Estimated by a model fitted to DFT

monoclinic ZrO2 (space group P21/c), germanium at a zirconium site paired with selenium in place of one oxygen atom by ML-HSE06 -> complex binding energy, Ge_Zr(-2) + Se_O(0) → Ge_Zr–Se_O(-2) 0.66 eV
corundum (Al2O3), Ca in place of one Al atom paired with an extra, interstitial O atom by estimated HSE06 -> binding energy (positive if they attract) (Fermi level at mid-gap) 0.65 eV
4H-SiC, nearest-neighbour configuration of one Pt atom in place of a host C atom and Mg occupying one Si site by ML-HSE06 -> binding energy associated with Mg_Si(-2) + Pt_C(+1) → Mg_Si–Pt_C(-1) 2.17 eV
monoclinic HfO2, interstitial Na directly beside Lu at a site normally held by Hf by estimated HSE06 -> neutral complex dissociation energy 5.35 eV
SiGe, ordered as zinc blende (the real alloy is random), first-neighbour pair formed by N substituting for Ge and an extra Li atom between lattice sites by ML-HSE06 -> binding energy (positive if they attract) (Fermi level at the valence band's top) -0.09 eV
wurtzite GaN, nearest-neighbour pair of an interstitial N atom and an empty Ga lattice site by estimated HSE06 -> reaction energy gain for v_Ga(+1) + N_i(+1) → v_Ga–N_i(+2) 3.9 eV
wurtzite ZnO (space group P63mc), Br on O's site next to Ge on Zn's site by estimated HSE06 -> binding energy (positive if they attract) (Fermi level at the conduction band's bottom) 0.12 eV
silicon, Al on Si's site next to F on Si's site by surrogate HSE06 -> binding energy of the neutral pair 2.61 eV
Hf0.5Zr0.5O2 in hafnia's polar orthorhombic form, with Hf and Zr in alternate (001) planes, complex of B replacing a Zr atom and La in place of one Zr atom by ML-estimated HSE06 -> binding energy (positive if they attract) (B_Zr(-3) + La_Zr(-1) → B_Zr–La_Zr(-4)) 0.07 eV
monoclinic Ga2O3, nearest-neighbour pair of the Sn_Ga substitutional defect and the Cu_i defect by surrogate HSE06 -> defect-pair binding energy for Sn_Ga(+1) + Cu_i(+1) → Sn_Ga–Cu_i(+2) -0.37 eV
wurtzite AlN, nearest-neighbor pair of Sc replacing an Al atom and substitutional La on the Al sublattice by estimated HSE06 -> neutral-state association energy 0 eV
diamond-cubic germanium, defect pair of vanadium at a substitutional site and K in an interstitial position by ML-HSE06 hybrid DFT -> binding energy Eb for vanadium_Ge′ + K_i^{•} -> (vanadium_Ge–K_i)^{×} (> 0 is attractive) 0.58 eV
bixbyite In2O3, substitutional P on the In sublattice paired with S in place of one O atom by ML-estimated HSE06 -> defect-pair binding energy for P_In(+2) + S_O(+2) → P_In–S_O(+4) 0.12 eV
InGaZnO4 (space group P2/m), Sc-on-Ga substitution directly beside Fe substituting for Zn, an ordered alloy by ML-estimated HSE06 -> Fermi-level-dependent binding energy at mid-gap 0.07 eV
zinc-blende InP, nearest-neighbour pair of B substituting for In and substitutional Y on the In site by estimated HSE06 -> Fermi-level-dependent binding energy at the conduction band's bottom 0.12 eV
hexagonal BN, Ti on the B site beside Ti in place of one B atom by ML-predicted HSE06 -> complex binding energy, Ti_B(0) + Ti_B(0) → Ti_B–Ti_B(0) 0.98 eV